Machine-learning estimates, not calculations

[estimated HSE06] wurtzite ZnO [P63mc], Y in place of one Zn atom paired with a vacancy on the Zn site: binding energy (positive if they attract) (Y_Zn(+1) + v_Zn(-2) → Y_Zn–v_Zn(-1)) = 1.29 eV
[ML-HSE06] cubic BN, Mg on B's site next to Mn on B's site: binding energy for E_F pinned at the conduction band's bottom = -0.59 eV
[ML-HSE06] 4H-SiC, single P atom replacing Si adjacent to the C monovacancy: binding energy for P_Si(+1) + v_C(0) → P_Si–v_C(+1) = 1.15 eV
[ML-predicted HSE06] baddeleyite-type HfO2, In in place of one Hf atom next to an extra, interstitial Fe atom: charge-conserving binding energy for In_Hf(-1) + Fe_i(+3) → In_Hf–Fe_i(+2) = 1.11 eV